{"formula": "Ba₈Sr₄Al₃Ga₃", "sg": "Imm2", "xc": "ML-r²SCAN, quasi-harmonic to first order", "αV/3 at 300 K (r2SCAN) [10⁻⁶/K]": 18.2}
{"formula": "Ir2P", "sg": "Fm-3m", "xc": "ML-r²SCAN", "average linear thermal expansion coefficient at 300 K [10⁻⁶/K]": 6.5}
{"formula": "CaRh₆C₄", "sg": "P6/mmm", "xc": "ML-r²SCAN, quasi-harmonic to first order", "αV/3 at 300 K (r2SCAN) [10⁻⁶/K]": 7.8}
{"formula": "HfNbC₂", "sg": "C2", "xc": "ML-r²SCAN, quasi-harmonic to first order", "αV/3 at 300 K (r2SCAN) [10⁻⁶/K]": 5.9}
{"formula": "Co20Ge3B6", "sg": "Fm-3m", "xc": "ML-r²SCAN", "average linear thermal expansion coefficient at 300 K [10⁻⁶/K]": 12.6}
{"formula": "Ag₈Al₈TeS₁₅", "sg": "C2", "xc": "ML-r²SCAN, quasi-harmonic to first order", "αV/3 at 300 K (r2SCAN) [10⁻⁶/K]": 6.4}
{"formula": "AlCo₂Zn", "sg": "P4/mmm", "xc": "ML-r²SCAN, quasi-harmonic to first order", "αV/3 at 300 K (r2SCAN) [10⁻⁶/K]": 12.2}
{"formula": "ScNiF", "sg": "Cmcm", "xc": "ML-r²SCAN, quasi-harmonic to first order", "αV/3 at 300 K (r2SCAN) [10⁻⁶/K]": 14.4}
{"formula": "La₂CrO₆", "sg": "C2/c", "xc": "ML-r²SCAN, quasi-harmonic to first order", "αV/3 at 300 K (r2SCAN) [10⁻⁶/K]": 11.3}
{"formula": "CdIn₂SnAs₄", "sg": "I4̄2m", "xc": "ML-r²SCAN+rVV10", "average linear thermal expansion coefficient at 300 K [10⁻⁶/K]": 5.0}
{"formula": "CsTh₂As₂P", "sg": "P3̄m1", "xc": "ML-r²SCAN", "average linear thermal expansion coefficient at 300 K [10⁻⁶/K]": 11.1}
{"formula": "Rb10Al6Ga4Sb4As6O35", "sg": "P-3m1", "xc": "ML-r²SCAN, quasi-harmonic to first order", "αV/3 at 300 K (r2SCAN) [10⁻⁶/K]": 8.2}